Surrogate-model predictions

beta-Ga2O3 [C2/m], Sn occupying one Ga site in the first coordination shell of P occupying one O site | ML-predicted HSE06 (remark: shallow levels aren't counted) | location of ε(+6/+4) above the valence band edge: 1.19 eV
fluorite CaF2, Ba_Ca substitutional defect with the Be_Ca substitutional defect as its nearest neighbour | ML-estimated HSE06 | binding energy (positive if they attract) (between neutral defects): 0.49 eV